# Output of a DFT surrogate for materials that may not exist

Task: estimate the ML-r2SCAN result for orthorhombic SrAuInZn2 [#44].
Answer: estimated band gap 0.0 eV

Q: What does ML-r2SCAN with HSE06 band edges give for the PdTe/3C-SiC (001) interface (remark: this method failed a lab check)?
A: The electron barrier is 0.5 eV.

Task: estimate the ML-r2SCAN result for SrLi3NbTl2O6 [Pmn21].
Answer: shear modulus 20 GPa

Task: estimate the ML-r2SCAN+rVV10 with HSE06 band edges result for P4/nmm ZrSiS(001) on 6H SiC(0001)B (remark: this method failed a lab check).
Answer: electron barrier 1.7 eV

Task: estimate the ML-r2SCAN+rVV10 result for RuAl (110)/Fe2P-structured Pd2Si (11−21) (remark: this method failed a lab check).
Answer: work of separation 3.6 J/m²

Q: What does ML-r2SCAN+rVV10 with HSE06 band edges give for N on S's site in HfS3 [P21/m] (remark: further charges may be stable)?
A: The transition level above valence band (+1/0) is 0.3 eV.

Q: What does ML-r2SCAN with HSE06 band edges give for F substituting for O (F_O) in orthorhombic Ac9Gd3Cu4Si2O28 [#36] (remark: further charges may be stable)?
A: The transition level above valence band (+1/0) is 1.4 eV.

Task: estimate the ML-r2SCAN+rVV10 result for orthorhombic AlCrO4F [#52].
Answer: mean electron mass 5 electron masses